Provenance: each value below was estimated by a machine-learned model emulating the named method, and none was calculated or measured. Some random noise has been added.

Turning to an interstitial Au atom at the buried interface of Ti2AlN (MAX phase)-covered Si(001) (remark: an idealized interface), the surrogate r2SCAN best-site segregation energy (interface minus semiconductor interior) amounts to -2.4 eV.
We consider the P_Si substitutional defect at the interface of Ca5Ge3 (relaxed from COD 1525750) on Si(110) (remark: an idealized interface), for which the surrogate r2SCAN dopant segregation energy is -1.3 eV.
With surrogate r2SCAN, the interfacial segregation energy (energy at the preferred interface site, taking the semiconductor interior as zero) for the Mo_i defect in the interfacial region of LaRh2/SiGe(001) (remark: an idealized interface) is about -1.4 eV.
The surrogate r2SCAN bulk-to-interface transfer energy (dopant energy at the best interface site minus that in the semiconductor) for one Sb atom in place of a host Si atom at the junction of ZrGe and Si(001) (remark: an idealized interface) is -1.0 eV.
Our surrogate r2SCAN estimate of the interfacial segregation energy for Sb substituting for Ge in the interfacial region of Zr2Si/Ge(111) (remark: an idealized interface) is about -1.3 eV.
Question: For the B interstitial at an interface site in the CaAl2/Si(111) stack (remark: an idealized interface), what is the interface segregation energy (referenced to the dopant inside the semiconductor, negative if the best interface site attracts it) in surrogate r2SCAN? Answer: -1.79 eV.
Checked the surrogate r2SCAN dopant segregation energy for a single Bi atom replacing Si at the boundary between Si(001) and a film of Zr6FeAl2 (remark: an idealized interface) and got -1.59 eV.
Going by surrogate r2SCAN, the segregation energy (final minus initial energy as the dopant leaves the semiconductor interior for the best interface site) for the In-on-Ge substitution placed at the Sc-on-Ge(110) interface (remark: an idealized interface) should be -1.0 eV.
With surrogate r2SCAN, the segregation energy (final minus initial energy as the dopant leaves the semiconductor interior for the best interface site) for substitutional As on the Ge site at the plane of contact between Nb3Ge (A15) and Ge(110) (remark: an idealized interface) is -1.50 eV.
At the surrogate r2SCAN level, the segregation energy per atom (most stable interface position minus a position inside the semiconductor) for the BeAu/Si(001) interface with Zr at an interstitial site (remark: an idealized interface) is about -2.64 eV.
Using surrogate r2SCAN, we find that the interface segregation energy (lowest-energy interface site minus semiconductor bulk site) for the Sc interstitial at the buried interface of V3Ge (relaxed from COD 1538974)-covered SiGe(110) (remark: an idealized interface) is -2.4 eV.
Question: For one Ta atom in an interstitial position at the plane of contact between Mn5Ge3 (Mn5Si3 type) and SiGe(110) (remark: an idealized interface), what is the solute segregation energy (energy with the dopant at its preferred interface site less that with it in the semiconductor) in surrogate r2SCAN? Answer: -2.8 eV.
This section concerns an interstitial Ag atom at the Ge(001) face beneath a layer of Yb3Si5 (remark: an idealized interface), whose interface segregation energy in surrogate r2SCAN is -1.66 eV.
What does surrogate r2SCAN give for the dopant segregation energy (best interface site relative to the semiconductor interior, negative if the interface is preferred) of the TaSi2/Ge(110) heterointerface hosting a substitutional Al atom (remark: an idealized interface)? -0.42 eV.
With surrogate r2SCAN, the interface segregation energy (lowest-energy interface site minus semiconductor bulk site) for substitutional P at an interface site in the Rh2Sb/Si(001) stack (remark: an idealized interface) is -0.7 eV.
For a system consisting of an extra Na atom between lattice sites sitting between the Lu film and the Si(001) surface (remark: an idealized interface), the surrogate r2SCAN segregation energy (best interface site versus semiconductor bulk, negative values favour pile-up) is -1.67 eV.
